Q: What does ML-r²SCAN give for the (100) surface of RbBaLaTeO6 (F-43m)?
A: The VBM depth below vacuum is 4.26 eV.

Task: estimate the ML-r²SCAN result for the (210) NdAuGe2O6 surface (Pmc2_1, no. 26) (remark: 4f levels left out).
Answer: VBM depth below vacuum 5.91 eV

Q: What does ML-r²SCAN give for the (001) SrZnAsF surface (P4/nmm, no. 129)?
A: The VBM depth below vacuum is 3.68 eV.

Q: What does ML-r²SCAN+rVV10 give for the (110) ordered BiSe0.5S2.5 surface (Cmcm, no. 63)?
A: The VBM depth below vacuum is 5.78 eV.

Q: What does ML-r²SCAN+rVV10 give for the (110) surface of Tl2Sn2CS4 (C2/c)?
A: The VBM depth below vacuum is 5.04 eV.

Q: What does ML-r²SCAN give for the (10-1) Zn2P2O7 surface (C2/m, no. 12)?
A: The VBM depth below vacuum is 7.79 eV.

Q: What does ML-r²SCAN give for the (01-12) TlLaO3 surface (P3m1, no. 156)?
A: The VBM depth below vacuum is 5.37 eV.

Task: estimate the ML-r²SCAN result for the (010) surface of Mg4Mo6O15 (Fmm2).
Answer: VBM depth below vacuum 5.05 eV

Q: What does ML-r²SCAN+rVV10 give for the (112) Cs2KGaBr4Cl2 surface (I4/mmm, no. 139)?
A: The VBM depth below vacuum is 6.42 eV.

Q: What does ML-r²SCAN give for the (11-20) ZnBe5O6 surface (P3m1, no. 156)?
A: The VBM depth below vacuum is 6.44 eV.

Q: What does ML-r²SCAN give for the (111) ScFe3O6 surface (Ia-3, no. 206)?
A: The VBM depth below vacuum is 5.72 eV.

Task: estimate the ML-r²SCAN result for the (110) CdGeAs2 surface (I-42d, no. 122).
Answer: VBM depth below vacuum 5.20 eV

Q: What does ML-r²SCAN+rVV10 give for the (100) surface of NH4CuF3 (Fdd2)?
A: The VBM depth below vacuum is 6.31 eV.

Q: What does ML-r²SCAN give for the (010) KGeBi surface (Cmc2_1, no. 36)?
A: The VBM depth below vacuum is 2.74 eV.

Q: What does ML-r²SCAN+rVV10 give for the (120) surface of KCu2NbSe4 (Ama2)?
A: The VBM depth below vacuum is 4.60 eV.

Task: estimate the ML-r²SCAN result for the (131) Sn2GeS3 surface (Cmme, no. 67).
Answer: VBM depth below vacuum 4.85 eV